Formula & Symmetry & System & Theory & Remark & Result \\
\hline
amorphous Ta0.9Hf0.1O2.45 on SiGe3 & - & - & ML-r2SCAN with hybrid band edges & a learned potential made the glass; this method failed a lab check & electron barrier 1.26 eV \\
K$_2$SnF$_6$ (potassium tin fluoride) & #164 & (0001) facet, from the bulk band edges & ML-DFT-HSE06 & - & ionization energy 9.70 eV \\
SnSe monolayer contacted by Sb(0001) & - & - & ML-r2SCAN+rVV10 with HSE06 band edges & this method failed a lab check & electron barrier 0.89 eV \\
YScTi$_2$Fe$_6$Al$_2$ & #6 & - & ML-DFT-r2SCAN & - & phonon-limited resistivity at 300 K 73 μΩ cm \\
Sb$_3$Ru on a HfO$_2$ substrate, interfacial oxygen 7 nm⁻² & - & - & ML-DFT-r2SCAN & a learned potential made the glass; this method failed a lab check & effective work function 5.24 eV \\
CeIrSi (cerium iridium silicide) & #62 & (112) facet & ML-DFT-PBEsol & - & work function 3.38 eV \\
Cs$_3$Sb$_2$OsBr$_3$Cl$_{10}$ & #20 & - & ML-r2SCAN+rVV10 & - & formation energy -1.37 eV/atom \\
Be4SiO3N2 & I-4m2 & - & ML-PBEsol+U & - & static dielectric constant 7.6 \\
InAsP (37.5% P)/GaAsSb (81.25% Sb) heterostructure, coherently strained to (001)-oriented GaSb & - & - & ML-HSE06 + SOC & this method failed a lab check & electron barrier from the first layer into the second 0.46 eV \\
amorphous Ta$_{28.1}$Mg$_{7.9}$O$_{35.8}$N$_{28.2}$ & - & - & ML-r2SCAN with HSE06's shift & a learned potential made the glass; this method failed a lab check & estimated Tauc gap 3.34 eV \\
Y2TcF4 & P-1 & - & ML-r2SCAN+rVV10 & - & estimated band gap 0.17 eV \\
RaDyCr$_4$O$_7$ (radium dysprosium chromium oxide) & #4 & - & ML-r2SCAN+U & - & mean electron effective mass 5.1 m_e \\